The numbers that follow are not calculations or measurements: all are machine-learned estimates of what the specified method would give. Some random noise has been added.

For the binding energy E_b (neutral defects, energy cost of separating the pair) of In on Ge's site next to La on Ge's site in diamond-cubic Ge (Fd-3m), ML-estimated HSE06 yields 0.92 eV.
At the ML-estimated HSE06 level, the pair binding energy for neutral defects (positive means attraction) for the Mn-O pair (Mn_i–O_Si) in silicon (Si) is about 2.25 eV.
ML-estimated HSE06 puts the overall cluster binding energy (all species neutral, positive when more stable than the fully separated parts) for a cluster of one S and one Se substituted next to a vacancy in diamond cubic Si (Fd-3m) at 5.4 eV.
For selenium at the nitrogen position next to silver at the boron position in c-boron nitride, the ML-estimated HSE06 Eb (neutral defects, positive if bound) is about 3.3 eV.
Next is Sb on Ge's site next to Y on Ge's site in diamond-cubic Ge (Fd-3m), where ML-estimated HSE06 puts the pair binding energy for neutral pair from neutral constituents (isolated defects minus complex) at 1.6 eV.
Modelling the Cu interstitial located at the Ge(001)/a-Ti0.8Zr0.2O2 boundary (remark: an idealized interface; a learned potential made the glass) with ML-estimated r2SCAN, one finds that the solute segregation energy (energy with the dopant at its preferred interface site less that with it in the semiconductor) is -1.2 eV.
With the ML-estimated r2SCAN functional, the work of separation for In(101) in contact with Si2N2O(010) (sinoite type) across an interface containing 1.33 ML of S (remark: not checked against measurements) works out to about 0.54 J m⁻².
With exchange and correlation described by ML-estimated HSE06, the Eb (> 0 is attractive) for neutral defects for a niobium interstitial adjacent to a carbon interstitial in zinc-blende Si0.5Ge0.5 (compositionally ordered alloy) is about 1.4 eV.
If you need the best-site segregation energy (interface minus semiconductor interior) for substitutional Be on the Si site sitting between the La2Ni3 film and the Si(110) surface (remark: an idealized interface), ML-estimated r2SCAN gives -1.7 eV.
Going by ML-estimated r2SCAN+rVV10, the film-substrate work of separation (including relaxation, with the impurity remaining on the surface where it is more stable) for a film of Pd(001) on RuO2(101) (rutile type) with Mg at a dose of 1.3e15 cm^-2 at the interface (remark: this method has passed no lab check, and failed one on pairs that react) should be about 2.5 J m⁻².
In the ML-estimated r2SCAN description of an interstitial Cu atom at the buried interface of Er5Si3-covered Ge(111) (remark: an idealized interface), the dopant segregation energy (positive if the dopant prefers the semiconductor interior to every interface site) is about -2.1 eV.
ML-estimated r2SCAN | interstitial W at the interface of La on Si(001) (remark: an idealized interface) | segregation energy (energy change on moving the dopant from inside the semiconductor to its most stable interface site) | about -2.3 eV
ML-estimated HSE06 puts the pairwise binding energy for an added Cr atom on top of the layer immediately neighbouring an extra Mn atom on the monolayer in MoS2 monolayer (remark: all defects neutral) at 3.2 eV.
Modelling ThO2(111) (fluorite type) coated with Rh(001), with an amount of B equivalent to 1/2 ML at the boundary (remark: this method failed a lab check: a work of adhesion's change between two substrates) with ML-estimated r2SCAN+rVV10, one finds that the separation energy per unit area (after relaxation, impurity kept on the side that minimizes the energy) is about 1.6 J m⁻².
The ML-estimated r2SCAN result for the energy of segregation (dopant at the optimal interface site minus dopant in the semiconductor) of one C atom in place of a host Ge atom at the NbGe2/Ge(110) interface (remark: an idealized interface) is -0.54 eV.
